Rough figures, taken from calculations and perturbed at random

approximate HSE06 gives La substituting for Hf and Ta occupying one Hf site on neighbouring sites in HfZrO4 (space group Pc) (an ordered alloy) (remark: some electrons of La_Hf–Ta_Hf(-4) may be the host's own; some electrons of Ta_Hf(-3) may be the host's own) a stabilization energy of the pair in La_Hf(-1) + Ta_Hf(-3) → La_Hf–Ta_Hf(-4) of -0.56 eV.
approximate HSE06 predicts that substitutional zinc on the gallium sublattice next to a H_i interstitial in InGaZnO4 (space group P2/m) (an ordered alloy) has a complex binding energy with E_F at mid-gap of 0.52 eV.
approximate HSE06 gives the F_i-F_i pair in bixbyite In2O3 (space group Ia-3) (remark: F_i–F_i(0) can rearrange into a lower defect; F_i–F_i can rearrange into a lower defect; F_i can rearrange into a lower defect) a complex binding energy for total charge 0 of -0.09 eV.
approximate HSE06 predicts that the 1NN complex of a single Mn atom replacing Ga with Li occupying one Ga site in alpha-GaN has a pair binding energy (Li_Ga(-2) + Mn_Ga(-1) → Li_Ga–Mn_Ga(-3)) of -0.89 eV.
approximate HSE06 gives the F_O-H_i complex in MgO (space group Fm-3m) an energy released by the reaction F_O(+1) + H_i(+1) → F_O–H_i(+2) of -0.09 eV.
approximate HSE06 gives a single H interstitial immediately neighbouring H at an interstitial site in anatase TiO2 a binding energy (positive if they attract) (Fermi level at the host's own trapped hole's level) of -0.45 eV.
approximate HSE06 gives nitrogen on the oxygen site next to a V_Ga vacancy in β-Ga2O3 (remark: N_O–v_Ga(-4) may not be converged; N_O–v_Ga can rearrange into a lower defect; v_Ga can rearrange into a lower defect) a binding energy of the -4 complex of -0.97 eV.
approximate HSE06 gives the nearest-neighbour pair of a vacant Ge site and Hf substituting for Ge in α-quartz GeO2 (space group P3121) (remark: v_Ge can rearrange into a lower defect) a binding energy of the -1 complex of 2.85 eV.
approximate HSE06 gives a single O vacancy with H at an interstitial site as its nearest neighbour in monoclinic ZrO2 (remark: the atom fills the vacancy) a binding energy for v_O(0) + H_i(+1) → v_O–H_i(+1) of 2.46 eV.
approximate HSE06 predicts that N on C's site next to N on C's site in zinc-blende SiC has a binding energy for E_F pinned at mid-gap of -0.26 eV.
approximate HSE06 gives a complex of C replacing a Ge atom and a N_Ge substitution in diamond-cubic Ge (space group Fd-3m) a binding energy (positive if they attract) (between neutral defects) of 0.83 eV.
approximate HSE06 gives the Mg_Al-V_O pair in α-Al2O3 a binding energy (attraction positive) for Mg_Al(-1) + v_O(0) → Mg_Al–v_O(-1) of 0.06 eV.